{"compound": "Sn3PoSe8", "space_group": "R-3m, #166", "method": "ML-r²SCAN+rVV10", "hole effective mass mp* [mₑ]": 0.7}
{"compound": "C28H24O4S4", "space_group": "P-1", "method": "ML-HSE06", "predicted E_gap [eV]": 3.5}